Values estimated by a neural network for known or invented materials (not simulated directly).

Q: What does ML-r2SCAN give for the (001) surface of Sc3Ga5O12 (Pm) (from the bulk band edges)?
A: The ionization potential (IP) is 7.61 eV.

Task: estimate the ML-r2SCAN+rVV10 result for Rb6OCl3 (R-3c).
Answer: E_f -1.68 eV per atom

Task: estimate the ML-r2SCAN result for ZrCo2 (P63/mmc, hexagonal).
Answer: plasma energy ħω_p 2.58 eV

Task: estimate the ML-r2SCAN+rVV10 with HSE06 band edges result for the Nb(110)–Sr-terminated SrZrO3(101) interface.
Answer: electron injection barrier 0.84 eV

Task: estimate the ML-r2SCAN result for a neutral V_Se center in Sc8Se (P42/mnm, tetragonal) (Se-rich limit).
Answer: ΔEf 4.33 eV

Q: What does ML-r2SCAN+rVV10 give for LuBi18As5S36 (Pm, monoclinic)?
A: The predicted electronic band gap is 1.35 eV.

Q: What does ML-r2SCAN give for PbGa4O7 (C2/c, monoclinic)?
A: The κL (avg., isotopically pure, 300 K, r2SCAN-BTE) is 2.75 W m-1 K-1.

Q: What does ML-r2SCAN+rVV10 give for bilayer GaNH3F3 (remark: this method failed a lab check)?
A: The work of separation W_sep is 0.538 J/m^2.

Task: estimate the ML-r2SCAN result for an Al_Sb center in RhSnSbO6 (P-3, trigonal) (remark: further charges may be stable).
Answer: transition level ε(0/-1) measured from the VBM 0.75 eV

Q: What does ML-r2SCAN+rVV10 give for SrRhSb2 (Cmcm, orthorhombic)?
A: The bulk elastic modulus is 73 GPa.

Q: What does ML-r2SCAN give for CuAlGeS4 (I-4) (at 300 K)?
A: The κL (isotopically pure) is 9.7 W m-1 K-1.

Q: What does ML-RPBE give for the (212) surface of Ba2Cu2SiAs6 (P4/mmm, tetragonal)?
A: The DFT-RPBE CO adsorption energy is -0.43 eV.